Values estimated by a neural network for known or invented materials (not first-principles results):

Calculations on Sr<sub>8</sub>Mn<sub>3</sub>RuO<sub>16</sub> (I4/mmm) with ML-r²SCAN+U yield a K<sub>0</sub> of 137 GPa.
Calculations on amorphous Ba0.8Be0.2O1 on Ge with ML-r²SCAN with hybrid band edges (remark: a learned potential made the glass; this method failed a lab check) yield a ΔE<sub>c</sub> (Ba<sub>0.8</sub>Be<sub>0.2</sub>O<sub>1</sub> relative to Ge) of 1.89 eV.
Calculations on LiCoSiO<sub>4</sub> (C2) with ML-r²SCAN+U yield a rigidity modulus of 31.7 GPa.
Calculations on CaAl2Se4 (P-3m1) with ML-r²SCAN+rVV10 yield a hole mass of 1.59 m_e.
With ML-r²SCAN with HSE06's shift, we obtain for a-Sr<sub>27</sub>Ge<sub>24</sub>Se<sub>49</sub> (at.%) (remark: a learned potential made the glass; this method failed a lab check) a predicted E<sub>Tauc</sub> of 2.02 eV.
With ML-r²SCAN+rVV10 with HSE06 band edges, we obtain for a film of CaTiO<sub>3</sub>(100) [Pnma] on RbSe(101) [Immm] a valence-band edge of CaTiO<sub>3</sub> above that of RbSe of -1.95 eV.
Calculations on In0.125Ga0.875Sb/In0.1875Al0.8125As0.125Sb0.875 on GaSb(110) with ML-HSE06+SOC (remark: this method failed a lab check) yield a conduction-band edge of In<sub>0.1875</sub>Al<sub>0.8125</sub>As<sub>0.125</sub>Sb<sub>0.875</sub> above that of In<sub>0.125</sub>Ga<sub>0.875</sub>Sb of 0.48 eV.
Calculations on RbAuSiS<sub>3</sub> (C2/m) with ML-r2SCAN yield a high-frequency dielectric constant ε<sub>∞</sub> (r2SCAN) of 4.23.
Calculations on Ba<sub>4</sub>GeAs<sub>4</sub>Pd<sub>7</sub> (Cmm2) with ML-r2SCAN yield an electrical resistivity at 300 K of 64 μΩ·cm.
With ML-r²SCAN+rVV10, we obtain for amorphous Ta52Ge32Ti16 oxide (remark: a learned potential made the glass) a Young modulus of 81 GPa.
Calculations on a film of Cu<sub>2</sub>O(111) [Pn-3m] on BiNbO<sub>4</sub>(010) [Pnna] with ML-r²SCAN+rVV10 with HSE06 band edges yield a valence-band edge of Cu<sub>2</sub>O above that of BiNbO<sub>4</sub> of 1.76 eV.
With ML-r²SCAN+rVV10 with HSE06 band edges, we obtain for Fm-3m ScN(100) on Cmce BaB2Se6(001) a valence-band edge of ScN above that of BaB<sub>2</sub>Se<sub>6</sub> of 1.66 eV.